Output of a DFT surrogate for materials that may not exist (not simulated directly)

Calculations on Cs₂Mn₂YS₆ (#12) with ML-r2SCAN meta-GGA (remark: probably metallic, and in good metals electrons carry most of the heat) yield a minimum lattice thermal conductivity of 0.510 W/(m K).
With ML-r2SCAN meta-GGA, we obtain for LaPd₂GeIr (#107) (remark: probably metallic, and in good metals electrons carry most of the heat) a minimum lattice thermal conductivity of 0.674 W/(m K).
With ML-r2SCAN meta-GGA, we obtain for SrPdBi (Pnma) (remark: probably metallic, and in good metals electrons carry most of the heat) a minimum lattice thermal conductivity of 0.434 W/(m K).
Calculations on RbW₃Se₃ (#176) with ML-r2SCAN meta-GGA (remark: probably metallic, and in good metals electrons carry most of the heat) yield a minimum lattice thermal conductivity of 0.398 W/(m K).
With ML-r2SCAN meta-GGA, we obtain for La₃PtIn₃Ge₂ (#189) (remark: probably metallic, and in good metals electrons carry most of the heat) a minimum lattice thermal conductivity of 0.517 W/(m K).
Calculations on Sc₄GeNi₃ (#65) with ML-r2SCAN+rVV10 (remark: probably metallic, and in good metals electrons carry most of the heat) yield a minimum lattice thermal conductivity of 0.96 W/(m K).
Calculations on zirconyl sulfate (#15) with ML-r2SCAN meta-GGA yield a minimum lattice thermal conductivity of 1.17 W/(m K).
With ML-r2SCAN meta-GGA, we obtain for Sc₄AuGeSr₂ (#187) (remark: probably metallic, and in good metals electrons carry most of the heat) a minimum lattice thermal conductivity of 0.515 W/(m K).
Calculations on Gd₂Cr₄O₁₅ (#14) with ML-r2SCAN meta-GGA yield a minimum lattice thermal conductivity of 0.809 W/(m K).
With ML-r2SCAN meta-GGA, we obtain for ErTlSi₄RuRh₃ (#12) (remark: probably metallic, and in good metals electrons carry most of the heat) a minimum lattice thermal conductivity of 0.85 W/(m K).
With ML-r2SCAN meta-GGA, we obtain for LaRu₄Au (#216) (remark: probably metallic, and in good metals electrons carry most of the heat) a minimum lattice thermal conductivity of 0.658 W/(m K).
Calculations on LiAlS3O6Cl4 (Pnma) with ML-r2SCAN meta-GGA yield a minimum lattice thermal conductivity of 0.528 W/(m K).
With ML-r2SCAN meta-GGA, we obtain for Mg₁₅Sc₃Al₂Ni₂Ir₆ (#5) (remark: probably metallic, and in good metals electrons carry most of the heat) a minimum lattice thermal conductivity of 0.823 W/(m K).
With ML-r2SCAN meta-GGA, we obtain for ZnTa₇Al₄ (#2) (remark: probably metallic, and in good metals electrons carry most of the heat) a minimum lattice thermal conductivity of 0.83 W/(m K).
Calculations on Sr₂NiRuAl₄ (#38) with ML-r2SCAN meta-GGA (remark: probably metallic, and in good metals electrons carry most of the heat) yield a minimum lattice thermal conductivity of 0.784 W/(m K).
With ML-r2SCAN meta-GGA, we obtain for SrAg2AlS4 (I222) (remark: probably metallic, and in good metals electrons carry most of the heat) a minimum lattice thermal conductivity of 0.653 W/(m K).